These calculated values have been blurred a little, so none is exact

crystal, space group, case, functional, remark, result
bixbyite Sc2O3, -, "aluminum on the scandium site paired with an extra, interstitial hydrogen atom", approximate HSE06, -, charge-neutral pair binding energy -0.12 eV
alpha-quartz SiO2, -, nearest-neighbor pair of boron on the silicon site and boron at a silicon site, approximate HSE06, -, binding energy (positive if they attract) (B_Si(-1) + B_Si(0) → B_Si–B_Si(-1)) 0.56 eV
4H-SiC, -, complex of a gallium atom occupying a silicon site and germanium substituting for silicon, approximate HSE06, -, binding energy with the Fermi level at the conduction band's bottom 0.07 eV
c-In2O3, -, Si on In's site next to Si on In's site, approximate HSE06, -, binding energy at E_F = the conduction band's bottom 0.4 eV
monoclinic ZrO2, P21/c, nearest-neighbour pair of a vacancy left by a missing O atom and a vacant O site, approximate HSE06, -, complex binding energy for total charge +4 -0.78 eV
β-Si3N4, -, complex of the C-on-N substitution and a vacancy left by a missing N atom at nearest-neighbour separation, approximate HSE06, -, fixed-charge binding energy for C_N(-1) + v_N(-2) → C_N–v_N(-3) -1.06 eV
beta-Ga2O3, C2/m, N_O substitutional defect directly beside substitutional Hf on the Ga site, approximate HSE06, -, fixed-charge binding energy (q = 0) 0.61 eV
alpha-GaN, -, nearest-neighbour configuration of a single Zn atom replacing Ga and a vacant N site, approximate HSE06, -, neutral complex dissociation energy 4.1 eV
polar orthorhombic HfO2, -, Y occupying one Hf site and a single O vacancy on neighbouring sites, approximate HSE06, -, binding energy (positive if they attract) (Fermi level at mid-gap) 0.67 eV
zinc-blende GaAs, F-43m, complex of Se on the As site and Si on the As site, approximate HSE06, -, "complex binding energy, Se_As(+1) + Si_As(-1) → Se_As–Si_As(0) 0.05 eV"
wurtzite AlN, -, Mg on Al's site next to a vacancy of N, approximate HSE06, -, binding energy (attraction positive) for Mg_Al(-1) + v_N(+1) → Mg_Al–v_N(0) 0.82 eV
bixbyite Y2O3, -, complex of the N_O substitutional defect and an empty O lattice site at nearest-neighbour separation, approximate HSE06, -, "complex binding energy, N_O(0) + v_O(+2) → N_O–v_O(+2) -0.07 eV"
"Hf0.5Zr0.5O2 in hafnia's polar orthorhombic form, with Hf and Zr in alternate (001) planes", -, W_Hf-Y_Hf complex, approximate HSE06, some electrons of W_Hf–Y_Hf(-4) may be the host's own; some electrons of W_Hf(-3) may be the host's own, fixed-charge binding energy (q = -4) -0.48 eV
quartz-type GeO2, -, P_Ge-Y_Ge complex, approximate HSE06, Y_Ge can rearrange into a lower defect, binding energy for all-neutral constituents 5.55 eV
orthorhombic Si2N2O, -, substitutional F on the O site next to F on the O sublattice, approximate HSE06, -, reaction energy gain for F_O(-1) + F_O(-1) → F_O–F_O(-2) -0.36 eV
"crystalline InGaZnO4, with Ga and Zn ordered in rows", -, In vacancy in the first coordination shell of a single Sn atom replacing Ga, approximate HSE06, Sn_Ga–v_In(+2) can rearrange into a lower defect; the host may rearrange around Sn_Ga–v_In(+2); a lower state of Sn_Ga–v_In(+2) may be missing; Sn_Ga–v_In can rearrange into a lower defect; the host may rearrange around v_In(0), binding energy evaluated at the valence band's top 0.87 eV
bulk 2H-MoS2, -, single S vacancy and the S monovacancy on neighbouring sites, approximate HSE06, v_S–v_S(-3) has its parts in two layers, binding energy of the -3 complex -0.34 eV
zinc-blende ZnTe, -, Cl atom occupying a Te site next to the Te vacancy, approximate HSE06, v_Te can rearrange into a lower defect, pair binding energy (Cl_Te(+1) + v_Te(+2) → Cl_Te–v_Te(+3)) -0.36 eV
hexagonal La2O3, -, nearest-neighbour pair of the V_O defect and the Sr_La substitutional defect, approximate HSE06, -, binding energy associated with Sr_La(-1) + v_O(+1) → Sr_La–v_O(0) 0.03 eV
θ-Al2O3, -, nearest-neighbor pair of magnesium on the aluminum site and a gallium atom occupying an aluminum site, approximate HSE06, -, binding energy with pair and constituents neutral 0 eV
germanium, -, In substituting for Ge immediately neighbouring an interstitial H atom, approximate HSE06, -, "binding energy, neutral complex from neutral partners 1.43 eV"
periclase (MgO), -, extra H atom between lattice sites with one Na atom in place of a host Mg atom as its nearest neighbour, approximate HSE06, -, neutral binding energy 6.29 eV
bulk 2H-WS2, -, one H atom in an interstitial position adjacent to C at a site normally held by S, approximate HSE06, -, pair binding energy for a Fermi level at mid-gap 3.47 eV
zinc-blende GaP, -, "nearest-neighbor pair of an extra, interstitial hydrogen atom and the phosphorus vacancy", approximate HSE06, v_P–H_i can rearrange into a lower defect; v_P can rearrange into a lower defect, association energy for v_P(+1) + H_i(+1) → v_P–H_i(+2) 1.2 eV